crystal	theory	contact potential [eV]
Im-3m Li(111) deposited on Pm-3m ZrIr3(111)	ML-r²SCAN+rVV10	-1.90